Estimates, from a fitted model

Columns: ML-estimated melting temperature [kelvins]; ML-estimated θ_D [K]
KSnH4N3 is 680, 348
Rb2Na3La3IrCl18 is 850, 183
Ti2Ge is 2200, 484
LiCaCl3 is 820, 295
Y0.47Zr0.53 is 1600, 251
Gd2GeCl2 is 1400, 228
Tb26In9Os8 is 1400, 205
As6CO11 is 670, 261
F6Na3Nd is 1200, 364
Gd1.97Ho0.03O3 is 2500, 370
GaF2 is 670, 269
SrFe2 is 1200, 245
TmAl4 is 1300, 366
EuBr2 is 1000, 162
HfBr2 is 1200, 186
Zr3Ce2Te5P6Se18 is 1100, 171
Ba2Co2Mo4Se13 is 1200, 194
CaErV3O10 is 1600, 416
Ca9Mo3As4O24 is 1400, 375
TmZn4 is 1200, 307
LaIr is 1800, 165
In3Ag is 490, 142
TeBr2 is 490, 125
NaCaCl3 is 850, 270